| crystal | space group | case | method | remark | result |
|---|---|---|---|---|---|
| cubic ordered Cd0.875Zn0.125Te | F-43m, No. 216 | N-for-Te substitution | ML-HSE06 | further charges may be stable | trap level E_t − E_v (0/-) 0.07 eV |
| triclinic In7GeIr2PdAu | P-1, No. 2 | - | ML-r2SCAN | - | formation energy -0.29 eV atom⁻¹ |
| tetragonal FAlSi2As4 | P-42c, No. 112 | - | ML-r2SCAN | - | Tr(κ_L)/3 of the isotopically pure material at room temperature (BTE, r2SCAN functional) 13.2 W m⁻¹ K⁻¹ |
| SrMgSi | Pnma | (102) surface | ML-PBEsol | - | workfunction 2.70 eV |
| SrMo2O6 | Pnma | - | ML-r2SCAN | - | G 76 GPa |
| amorphous Hf36Mg28Se20La16 oxide | - | - | ML-r2SCAN | a learned potential made the glass | static relative permittivity ε_r 16.1 |
| ScB2/Ga2AsSb(001) stack | - | - | ML-r2SCAN with HSE06 band edges | this method failed a lab check | n-type Schottky barrier height 0.04 eV |
| cubic Sn8Au7IrMg8 | F-43m, No. 216 | (110) slab | an ML model of the study of adsorption in HSE06+D4 (starting from r2SCAN's structures) | - | ΔE_ads(H2O) at the HSE06-D4 level -0.82 eV |
| AgNbO3/La0.5Bi0.5In0.5Y0.5O3 interface, coherently strained to (001)-oriented CaSnO3 | - | - | an ML model of a dielectric-dependent hybrid+SOC | this method failed a lab check | conduction band offset E_c(La0.5Bi0.5In0.5Y0.5O3) − E_c(AgNbO3) 1.91 eV |
| Bi3In5S12 | C2/m | Bi and In on each other's sites, charge: 0 | ML-r2SCAN | - | defect formation energy E_form of a closely spaced antisite pair 0.73 eV |
| YPt3(100) contact on In2O3(100) | - | - | ML-r2SCAN+rVV10 with HSE06 band edges | this method failed a lab check | n-type Schottky barrier height -0.35 eV |
| Ti5PdAl4 | P4/mmm | - | ML-r2SCAN | - | plasma energy ħω_p 3.54 eV |
| triclinic Sn4Ra3Ba2S10 | P-1, No. 2 | - | ML-HSE06+D3 | - | predicted bandgap energy 2.39 eV |
| non-crystalline Si–Nb–O–N (40 at.% Si, 1.2 at.% Nb, 10 at.% O and 48.8 at.% N) | - | - | ML-r2SCAN | a learned potential made the glass | static relative permittivity ε_r 8.3 |
| orthorhombic Ni10Cd2Mg3Sb5 | Ibam, No. 72 | - | ML-r2SCAN | - | G 41.1 GPa |
| monoclinic RaSb2F8 | C2/m, No. 12 | - | ML-r2SCAN+rVV10 | - | m_h 2.96 mₑ |